Provenance: each value below was estimated by a machine-learned model emulating the named method, and none was calculated or measured. Some random noise has been added.

We consider substitutional Be at the junction of a-Hf0.7Ga0.3O1.85 and SiGe3(001) (remark: an idealized interface; a learned potential made the glass), for which the estimated r²SCAN dopant segregation energy (positive if the dopant prefers the semiconductor interior to every interface site) is 0.2 eV.
Property: pairwise binding energy; system: a single Zr atom replacing Mo adjacent to an added Hf atom on top of the layer in monolayer molybdenum diselenide (remark: all defects neutral); estimated HSE06 value: 1.19 eV.
The estimated HSE06 value of the binding energy (positive if they attract) (between neutral defects) for the Sb-Se pair (Sb_Si–Se_Si) in zinc-blende SiGe (ordered alloy structure) is 0.2 eV.
The interfacial dopant segregation energy for the dinickel germanide/germanium(001) interface with a single Sb atom replacing Ge (remark: an idealized interface), according to estimated r²SCAN, is -1.31 eV.
For a carbon–yttrium defect pair (C$_\text{Hf}$–Y$_\text{Si}$) in zircon-type HfSiO$_{4}$, we find the estimated HSE06 pairing energy (positive means attraction) for neutral pair from neutral constituents to be 2.78 eV.
The work of separation after relaxation for a film of scandium(0001) on vanadium monoboride (101) (CrB structure) with 3.0 atoms/nm² of B at the interface (remark: not checked against measurements), according to estimated r²SCAN, is about 3.87 J m-2.
[estimated r²SCAN] The interface segregation energy (lowest-energy interface site minus semiconductor bulk site) for a single Au interstitial at the interface of Pt2Ge on silicon(111) (remark: an idealized interface) is -1.79 eV.
The binding energy (positive if they attract) (between neutral defects) that estimated HSE06 assigns to B_Si-As_C in 3C-CSi is 3.81 eV.
For an interstitial Na atom placed at the a-La2O3-on-silicon(001) interface (remark: an idealized interface; a learned potential made the glass), the segregation energy (minimum dopant energy over interface sites minus its energy within the semiconductor) at the estimated r²SCAN level of theory is -2.6 eV.
The estimated HSE06 number for the association energy (neutral pair from neutral constituents, positive if bound) of Cu on Ti's site next to S on O's site in tetragonal SrTiO3 (I4/mcm) is 1.21 eV.
Going by estimated HSE06, the binding energy (neutral pair from neutral constituents, positive means attraction) for Ag on Sr's site next to Ru on Sr's site in tetragonal SrTiO3 (I4/mcm) should be 2.3 eV.
According to estimated HSE06, the binding energy of the complex for neutral defects (energy released on pairing) for an In–Au defect pair (In_Hf–Au_i) in monoclinic HfO2 equals 1.64 eV.
Estimated HSE06 predicts the trap binding energy (last interstitial only, all species neutral, positive if trapped) for a single Al interstitial attached to a single As4V defect in diamond-cubic Ge (Fd-3m) to be about 3.2 eV.
The entry for one Mo atom in an interstitial position at the germanium(111) face beneath a layer of V3Rh (relaxed from COD 1538188) (remark: an idealized interface) records the estimated r²SCAN interfacial dopant segregation energy as about -3.7 eV.
Applied to an extra Zr atom between lattice sites at the interface of iridium on silicon(111) (remark: an idealized interface), estimated r²SCAN gives the solute segregation energy (energy with the dopant at its preferred interface site less that with it in the semiconductor) as -2.8 eV.
